These calculated values have been blurred a little, so none is exact.

We report the approximate r2SCAN+rVV10 with HSE06 band edges hole barrier from the lower sheet into the upper for monolayer TeO2 stacked on monolayer GaS (remark: this method failed a lab check: barrier for holes) as 0.0 eV.
Turning to MoTe2 on ZrS3 (remark: this method failed a lab check: barrier for holes), the approximate r2SCAN+rVV10 with HSE06 band edges hole barrier from the lower sheet into the upper amounts to -0.98 eV.
When ZrSe3 on PtTe2 (remark: unreliable, as it has next to no gap; this method failed a lab check: barrier for holes) is treated with approximate r2SCAN+rVV10 with HSE06 band edges, the hole barrier from the lower sheet into the upper is 0.94 eV.
Method: approximate r2SCAN+rVV10 with HSE06 band edges; property: hole barrier from the lower sheet into the upper; structure: monolayer ZrSe2 stacked on monolayer PtSTe (remark: unreliable, as it has next to no gap; this method failed a lab check: barrier for holes); value: 0.8 eV.
Property: hole barrier from the lower sheet into the upper; system: monolayer ZrNCl stacked on monolayer MoSe2 (remark: this method failed a lab check: barrier for holes); approximate r2SCAN+rVV10 with HSE06 band edges value: 2.0 eV.
With exchange and correlation described by approximate r2SCAN+rVV10 with HSE06 band edges, the hole barrier from the lower sheet into the upper for monolayer MoSeS stacked on monolayer SnSe2 (remark: this method failed a lab check: barrier for holes) is about -0.27 eV.
The approximate r2SCAN+rVV10 with HSE06 band edges hole barrier from the lower sheet into the upper for monolayer Bi2Te2Se stacked on monolayer GaTe (remark: this method failed a lab check: barrier for holes) is about 0.54 eV.
The table lists the approximate r2SCAN+rVV10 with HSE06 band edges hole barrier from the lower sheet into the upper for Mo0.5W0.5Te2 on MoSTe (remark: this method failed a lab check: barrier for holes) as about 0.21 eV.
For monolayer Bi2Te3 stacked on monolayer MoSSe (remark: this method failed a lab check: barrier for holes), the hole barrier from the lower sheet into the upper expected from approximate r2SCAN+rVV10 with HSE06 band edges is about 0.14 eV.
This section concerns monolayer GaS stacked on monolayer ZrSe2 (remark: this method failed a lab check: barrier for holes), whose hole barrier from the lower sheet into the upper in approximate r2SCAN+rVV10 with HSE06 band edges is 0.86 eV.
Turning to MgBr2 on MoSi2N4 (remark: this method failed a lab check: barrier for holes), the approximate r2SCAN+rVV10 with HSE06 band edges hole barrier from the lower sheet into the upper amounts to 1.90 eV.
Within the approximate r2SCAN+rVV10 with HSE06 band edges approximation, the hole barrier from the lower sheet into the upper for monolayer phosphorene stacked on monolayer MoSeS (remark: this method failed a lab check: barrier for holes) takes the value about -0.5 eV.
For the hole barrier from the lower sheet into the upper for TiNBr on MoSe2 (remark: unreliable, as it has next to no gap; this method failed a lab check: barrier for holes), the approximate r2SCAN+rVV10 with HSE06 band edges value is 1.37 eV.
Within approximate r2SCAN+rVV10 with HSE06 band edges, the hole barrier from the lower sheet into the upper for CdPSe3 on HfNI (remark: this method failed a lab check: barrier for holes) comes to 0.79 eV.
